- Rb2TaOCl5 in I4mm: ML-HSE06+D3 predicted E_gap 4.0 eV
- Ce6UO15 in P3m1: ML-HSE06 predicted E_gap 3.1 eV
- HfO₈UY₂ in #47: ML-HSE06 predicted E_gap 3.0 eV
- CaFe2Cu2Cl12 in Ima2: ML-HSE06 predicted E_gap 2.5 eV
- BaLi4Zn5SiGeN8 in P21: ML-HSE06 predicted E_gap 3.1 eV
- TaNbSi2N6 in Pmm2: ML-HSE06 predicted E_gap 1.7 eV
- C₁₆H₄RbCl₄N₈ in #88: ML-HSE06 predicted E_gap 0.2 eV
- Cl₅SScSn in #74: ML-HSE06 predicted E_gap 2.9 eV
- C₂F₃La₂N₄Na in #15: ML-HSE06 predicted E_gap 5.0 eV
- Ba₂Cr₂MnS₆ in #160: ML-GW (G0W0 from r²SCAN) predicted E_gap 1.6 eV
- ordered Sr₀.₅Ca₁.₅SiSn₂TeSe₃ in #5: ML-HSE06 predicted E_gap 0.9 eV
- NaP₅ in #33: ML-HSE06 predicted E_gap 2.1 eV